Estimates for ideal, clean interfaces

Task: estimate the ML-predicted r²SCAN+rVV10 result for Fm-3m NaBr(100) on R-3m Ca2PI(10-14).
Answer: separation work 0.27 J/m2

Task: estimate the ML-predicted r²SCAN+rVV10 result for Hf-terminated SrHfO$_3$(010) with a Rh(001) overlayer (remark: this method failed a lab check: a work of adhesion's change between two substrates).
Answer: ideal work of separation (W$_{sep}$) 1.73 J/m2

Task: estimate the ML-predicted r²SCAN+rVV10 result for PtCoO$_2$(01-12) (R-3m)/CoSn$_2$(100) (I4/mcm).
Answer: separation work 1.65 J/m2

Q: What does ML-predicted r²SCAN+rVV10 give for Fm-3m Cs2PtCl6(111) on P63mc InN(0001)A?
A: The separation work is 0.82 J/m2.

Q: What does ML-predicted r²SCAN+rVV10 give for Fm-3m Cs2PbCl6(111) on P-62m CaAgP(10-10)?
A: The separation work is 1.63 J/m2.

Q: What does ML-predicted r²SCAN+rVV10 give for V(100) (Im-3m)/SrTiO$_3$(100) (Pm-3m) (remark: this method failed a lab check: work of separation)?
A: The separation work is 2.84 J/m2.

Q: What does ML-predicted r²SCAN+rVV10 give for LaB$_6$(111) with a Hf(0001) overlayer (remark: this method has passed no lab check, and failed one on pairs that react)?
A: The ideal work of separation (W$_{sep}$) is 3.06 J/m2.

Q: What does ML-predicted r²SCAN+rVV10 give for Pt3Sn(111) on LiF(110) (rock salt structure) (remark: this method failed a lab check: a work of adhesion's change between two substrates)?
A: The ideal work of separation (W$_{sep}$) is 0.59 J/m2.

Q: What does ML-predicted r²SCAN+rVV10 give for ThP(100) (Fm-3m)/ZnSe(110) (F-43m) (remark: this method failed a lab check: work of separation)?
A: The separation work is 0.7 J/m2.

Q: What does ML-predicted r²SCAN+rVV10 give for MnGa(001) (P4/mmm)/ZnSe(100) (F-43m) (remark: this method failed a lab check: work of separation)?
A: The separation work is 1.71 J/m2.

Task: estimate the ML-predicted r²SCAN+rVV10 result for P-62m Pt2Ge(11-21) on F-43m ScAuSn(110) (remark: this method failed a lab check: work of separation).
Answer: separation work 2.82 J/m2

Task: estimate the ML-predicted r²SCAN+rVV10 result for CuInS$_2$(101) (I-42d)/MoS$_2$(0001) (P6$_3$/mmc).
Answer: separation work 0.26 J/m2

Task: estimate the ML-predicted r²SCAN+rVV10 result for LaMg$_3$(110) (Fm-3m)/GeTe(11-20) (R3m) (remark: this method failed a lab check: work of separation).
Answer: separation work 1.55 J/m2

Q: What does ML-predicted r²SCAN+rVV10 give for Pd(110) (Fm-3m)/ZrRu(110) (Pm-3m)?
A: The separation work is 4.37 J/m2.

Task: estimate the ML-predicted r²SCAN+rVV10 result for MoTe$_2$(001) (P2$_1$/m)/KAuO$_2$(001) (Pmmm) (remark: this method failed a lab check: work of separation).
Answer: separation work 0.26 J/m2

Q: What does ML-predicted r²SCAN+rVV10 give for ScB$_2$(10-11) (P6/mmm)/Li$_3$Sb(100) (Fm-3m) (remark: this method failed a lab check: work of separation)?
A: The separation work is 1.82 J/m2.

Task: estimate the ML-predicted r²SCAN+rVV10 result for Zr$_3$Ge(100) (P4$_2$/n)/NbAs(001) (I4$_1$md).
Answer: separation work 3.79 J/m2

Q: What does ML-predicted r²SCAN+rVV10 give for YZn(111) (Pm-3m)/Sb(01-15) (R-3m)?
A: The separation work is 2.6 J/m2.

Q: What does ML-predicted r²SCAN+rVV10 give for Cmcm AgCuS(010) on P4/nmm PrOBr(001)?
A: The separation work is 0.39 J/m2.

Task: estimate the ML-predicted r²SCAN+rVV10 result for Cu$_3$Au(111) (Pm-3m)/Mo$_2$C(010) (Pbcn).
Answer: separation work 3.63 J/m2

Task: estimate the ML-predicted r²SCAN+rVV10 result for Fm-3m CdO(100) on Pnma BaCO3(100).
Answer: separation work 0.58 J/m2

Q: What does ML-predicted r²SCAN+rVV10 give for Im-3m Ta(110) on I41/amd Sn(100)?
A: The separation work is 3.04 J/m2.

Task: estimate the ML-predicted r²SCAN+rVV10 result for ZrSiO$_4$(100) (I4$_1$/amd)/KBr(110) (Fm-3m).
Answer: separation work 0.41 J/m2

Task: estimate the ML-predicted r²SCAN+rVV10 result for HfSi(001) (Pnma)/GdNbO$_4$(010) (C2/c) (remark: this method failed a lab check: work of separation).
Answer: separation work 1.28 J/m2